All results below come from a machine-learned surrogate that estimates what the named method would give; none is a calculation or measurement. Some random noise has been added.

Within estimated r2SCAN, the bulk-to-interface transfer energy (dopant energy at the best interface site minus that in the semiconductor) for substitutional Sb on the Si site at the Si(111) face beneath a layer of W (remark: an idealized interface) comes to -0.56 eV.
[estimated HSE06] The binding energy for a defect pair in SiGe with the B_Ge substitutional defect next to substitutional Zr on the Ge site (remark: all defects neutral) is -0.1 eV.
In the estimated r2SCAN description of the Sn/Si(110) heterointerface hosting the F interstitial (remark: an idealized interface), the solute segregation energy (energy with the dopant at its preferred interface site less that with it in the semiconductor) is about -2.22 eV.
Within estimated r2SCAN+rVV10, the film-substrate work of separation (including relaxation, with the impurity remaining on the surface where it is more stable) for Rh(111) deposited over O at a coverage of 1/2 ML on LiF(110) (rock salt structure) (remark: this method failed a lab check: a work of adhesion's change between two substrates) comes to 0.6 J/m2.
Modelling substitutional B on the Si site sitting between the Al film and the Si(111) surface (remark: an idealized interface) with estimated r2SCAN, one finds that the segregation energy (minimum dopant energy over interface sites minus its energy within the semiconductor) is -0.43 eV.
